Approximate values: calculated results with some random noise added.

Our approximate r2SCAN+rVV10 with HSE06 band edges estimate of the electron barrier from the lower sheet into the upper for MoSi2N4 on Mo0.75W0.25Te2 is about 0.11 eV.
Approximate HSE06 predicts the metastable transition level below conduction band (+1/0) for a vacancy–Hf defect pair (V_O–Hf_Ge) in quartz-type germanium dioxide to be 2.7 eV.
For a H–N defect pair (H_i–N_C) in zinc-blende silicon carbide, the binding energy (positive if they attract) (between neutral defects) at the approximate HSE06 level of theory is about 1.77 eV.
For Si on Hf's site next to a vacancy of O in HfO2 (Pca21), the approximate r2SCAN transition level above valence band (+1/0) is 3.8 eV.
For reference, the approximate r2SCAN binding energy (positive if they attract) (Mg_Hf(0) + v_O(+2) → Mg_Hf–v_O(+2)) for Mg on Hf's site next to a vacancy of O in HfZrO4 (Pc, an ordered alloy) (remark: the host may rearrange around Mg_Hf–v_O(+2); a lower state of Mg_Hf–v_O(+2) may be missing; the host may rearrange around Mg_Hf(0)) is 1.38 eV.
Evaluating the hole barrier from the lower sheet into the upper for a HfS2/PdSe2 van der Waals heterostructure (remark: this method failed a lab check: barrier for holes) with approximate r2SCAN+rVV10 with HSE06 band edges gives 0.81 eV.
For the phosphorus impurity occupying silicon site 2 in plane 2, surrounded by 4 Si, at an amorphous Co0.50Si0.50 contact on silicon (sample 2), approximate HSE06+SOC gives the shift of the electron barrier as -0.54 eV.
In approximate r2SCAN+rVV10 with HSE06 band edges, the hole barrier from the lower sheet into the upper associated with a PtTeSe/Sb2Te3 van der Waals heterostructure (remark: this method failed a lab check: barrier for holes) is about 0.63 eV.
In the approximate r2SCAN+rVV10 with HSE06 band edges description of tetragonal Nb5Si3(100) on tetragonal Cu2ZnGeS4(001) (remark: this method failed a lab check: a barrier's change between two metals on one substrate), the electron barrier is 0.65 eV.
This section concerns N in place of As or P at the interface of In0.5Al0.5As on InP(001) (1.43×10¹⁴ per cm²), whose energy relative to the main interface site (in place of As, in the interior of In0.5Al0.5As) in approximate HSE06 is -0.26 eV.
Using approximate r2SCAN+rVV10 with HSE06 band edges, we find that the valence offset (film less substrate) for trirutile ZnSb2O6(101) grown on rhombohedral Al2O3(01-12) is 0.31 eV.
The free energy of segregation to grain boundaries for H-doped Ti at 750 K, according to approximate r2SCAN, is about 0.32 eV.
If you need the migration barrier (in all three dimensions) for Mn interstitial migration in zinc-blende ZnTe (F-43m, no. 216, q=+2, unpaired electrons: 5), approximate HSE06 gives 0.92 eV.
For the ZrGe2/AlN(10-10) interface (remark: this method failed its lab check), we find the approximate r2SCAN with HSE06 band edges electron barrier to be about 2.48 eV.
